A fitted model's guesses for known or invented materials (not first-principles results):

With ML-r2SCAN with HSE06 band edges, we obtain for InGaP2(001) with a Zr2Cu overlayer (remark: this method failed a lab check) an n-type Schottky barrier height of 0.67 eV. Calculations on gallium antimonide (100) with a nickel triphosphide overlayer with ML-r2SCAN with HSE06 band edges (remark: this method failed a lab check) yield an n-type Schottky barrier height of 0.36 eV. Calculations on silicon(110) with an YPd3 overlayer with ML-r2SCAN with HSE06 band edges (remark: this method failed a lab check) yield an n-type Schottky barrier height of 0.58 eV. Calculations on 4H-SiC(000-1) with a zirconium diboride overlayer with ML-r2SCAN with HSE06 band edges (remark: this method failed a lab check) yield an n-type Schottky barrier height of 0.40 eV. With ML-r2SCAN with HSE06 band edges, we obtain for Sc3FeC4 on F-terminated diamond(001) (remark: this method failed a lab check) an n-type Schottky barrier height of 0.76 eV. Calculations on SiGe(110) with a titanium diantimonide overlayer with ML-r2SCAN with HSE06 band edges (remark: this method failed a lab check) yield an n-type Schottky barrier height of 0.65 eV. Calculations on diamond(110) with a europium overlayer with ML-r2SCAN with HSE06 band edges (remark: this method failed a lab check) yield an n-type Schottky barrier height of 3.92 eV. Calculations on boron phosphide (001) with a Zr2Ni overlayer with ML-r2SCAN with HSE06 band edges (remark: this method failed a lab check) yield an n-type Schottky barrier height of 0.92 eV.